Al (100)/monolayer SnSe$_{2}$ by ML-r2SCAN+rVV10 => unrelaxed W$_{sep}$ 5.86 J/m2
SrGaCOCl$_{4}$ [P$\bar{1}$], $\mathrm{Br_{Cl}}$ center by an ML model of the study of a defect (r2SCAN+rVV10, against HSE06's band edges, with one trapped carrier's self-interaction removed) (remark: further charges may be stable) => defect formation energy at mid-gap under the most favorable growth conditions 0.55 eV
Pm-3m MgPd(110) on Fm-3m LaMg3(110) by ML-r2SCAN+rVV10 (remark: this method failed a lab check) => work of separation W$_{sep}$ 2.24 J/m2
(110) Y$_{3}$Sb surface [Pm$\bar{3}$m] by ML-r2SCAN => workfunction 3.02 eV